Im-3m Na(110) on Pmn21 Cu2ZnSiS4(010) was studied in ML-r2SCAN+rVV10, where its shortest nearest-neighbor distance across the interface equals 2.72 Å.
CuAu(101) on TiSi(001) (FeB structure) was studied in ML-r2SCAN+rVV10, where its interface distance d_int equals 1.76 Å.